Estimates, from a fitted model

Columns: ML-estimated polycrystalline Young's modulus [GPa]; ML-estimated formation enthalpy [eV/atom]; ML-estimated Debye temperature [K]; ML-estimated volume per atom [Å³]
Rh6Si5 is 248 -0.77 443 13.31
Mg4Au3 is 76 -0.48 232 18.57
Ti2AlHf0.4N0.6 is 245 -0.92 503 14.79
La0.1Lu2.9NbO7 is 204 -3.60 418 12.85
Li8Cr2RuO9 is 153 -2.13 601 8.73
VN0.931Nb0.049 is 385 -1.14 731 9.09
Zn4Ca is 89 -0.24 315 18.57
Ni2.79Co0.25Al0.88Nb0.08 is 215 -0.39 462 11.49
Ba0.42Ni4Sn0.74Sb11.26 is 110 -0.23 260 22.9
Mg2Ba2As2O is 86 -1.62 288 24.0
Ca6SiGe2 is 56 -0.64 325 28.2
Ta0.7V0.3C (Fm-3m) is 501 -0.67 638 10.59
Ir5Mn is 466 -0.10 387 14.06
ZrCO4 is 194 -2.69 618 10.28
SrSm2B2O7 (I4/mmm, #139) is 135 -3.39 441 12.49
Pt4NdI8 is 27.7 -0.61 119 32.5
CeCu2Si0.1Ge1.9 is 139 -0.55 316 17.54
Nb0.561Mo0.366Co1.873Pd0.2 is 287 -0.14 446 12.73
Ta0.1Fe0.9 is 221 -0.05 410 12.38
V0.84Nb0.16 is 104 -0.05 344 14.51
ScP2 is 163 -1.05 522 16.97
Ba0.92Ni4Sb4.26Sn7.74 is 107 -0.33 264 22.9
Sb0.5As2.5S2 is 39.9 -0.16 224 23.1
Ba0.85Ca0.15Ti2As2O is 101 -1.73 268 19.66